Estimated by a model fitted to DFT

* Fd-3m NdPt2(110) on P63/mmc Ta2AlC(0001): ML-predicted r²SCAN+rVV10 work of separation 4.37 J/m²
* R-3m Y2C(10-14) on P63mc CdSe(11-20): ML-predicted r²SCAN+rVV10 (remark: this method failed a lab check: work of separation) work of separation 1.67 J/m²
* Pm-3m MgAu(100) on Fm-3m Th(111): ML-predicted r²SCAN+rVV10 work of separation 2.75 J/m²
* scandium digermanide (010) on top of ScRh3(110): ML-predicted r²SCAN+rVV10 work of separation 4.34 J/m²
* NbPd3(112) on top of tantalum dioxide (110): ML-predicted r²SCAN+rVV10 work of separation 1.88 J/m²
* strontium orthovanadate (01-15) on top of silver tetrafluoroaurate (100): ML-predicted r²SCAN+rVV10 work of separation 0.7 J/m²
* FeCo(110) on top of ScAlN2(110) [wurtzite (10-10)]: ML-predicted r²SCAN+rVV10 (remark: this method failed a lab check: work of separation) work of separation 2.24 J/m²
* hafnium diboride (11-20) on top of zirconium tritelluride (001): ML-predicted r²SCAN+rVV10 work of separation 1.26 J/m²
* niobium carbide (100) on top of Ta2Se(001): ML-predicted r²SCAN+rVV10 work of separation 0.75 J/m²
* P4/mmm SrNb4O6(001) on I-42m V3S(110): ML-predicted r²SCAN+rVV10 work of separation 1.82 J/m²
* copper disulfide (110) on top of β-W(110): ML-predicted r²SCAN+rVV10 work of separation 4.42 J/m²
* iron palladium (001) on top of erbium(10-10): ML-predicted r²SCAN+rVV10 work of separation 3.73 J/m²
* vanadium aluminum carbide (0001) on top of silicon disulfide (100): ML-predicted r²SCAN+rVV10 (remark: this method failed a lab check: work of separation) work of separation 2.56 J/m²
* gold(I) bromide (001) on top of gallium phosphide (110): ML-predicted r²SCAN+rVV10 work of separation 0.19 J/m²
* trinickel phosphide (110) on top of LiPb(11-20): ML-predicted r²SCAN+rVV10 work of separation 1.64 J/m²
* iridium oxide (100) on top of copper diselenide (101): ML-predicted r²SCAN+rVV10 work of separation 1.19 J/m²
* HfRu(110) on top of niobium(100): ML-predicted r²SCAN+rVV10 work of separation 4.08 J/m²
* NbPd3(001) on top of Cu2SiSe3(010): ML-predicted r²SCAN+rVV10 (remark: this method failed a lab check: work of separation) work of separation 2.62 J/m²
* AlB2-type yttrium disilicide (11-20) on top of titanium diboride (0001): ML-predicted r²SCAN+rVV10 work of separation 3.56 J/m²
* niobium-tin(110) on top of Si3Ge(112) [diamond structure (110)]: ML-predicted r²SCAN+rVV10 (remark: this method failed a lab check: work of separation) work of separation 4.61 J/m²
* strontium hydride bromide (001) on top of zinc tungstate (010): ML-predicted r²SCAN+rVV10 work of separation 0.31 J/m²
* FeNi(101) on top of aluminum phosphate (0001): ML-predicted r²SCAN+rVV10 (remark: this method failed a lab check: work of separation) work of separation 1.7 J/m²
* V2GaC(10-10) on top of NiMnSb(110): ML-predicted r²SCAN+rVV10 work of separation 1.84 J/m²
* ZrO2-terminated barium zirconate (001)–bismuth(0001) interface: ML-predicted r²SCAN+rVV10 (remark: this method failed a lab check: a work of adhesion's change between two substrates) work of separation 0.45 J/m²